Machine-learning estimates, not calculations

## Zr2Si(101) [I4/mcm]/CaCl2(100) [Pnnm]
ML-r2SCAN+rVV10 results
remark: this method failed a lab check: work of separation
work of separation: 0.8 J/m²